Estimates for ideal, clean interfaces

Compound; Functional; Remark; Work of separation W_sep [J/m^2]
Im-3m Nb(110) on Fd-3m LaRh2(110); estimated r2SCAN+rVV10; -; 4.04
α-V2C(111)/B2 HoRh(100) junction; estimated r2SCAN+rVV10; -; 4.45
α-Pt2Si(112)/cubic SrF2(111) junction; estimated r2SCAN+rVV10; this method failed a lab check: work of separation; 0.44
Fm-3m TiN(100) on I41md TaP(101); estimated r2SCAN+rVV10; -; 1.42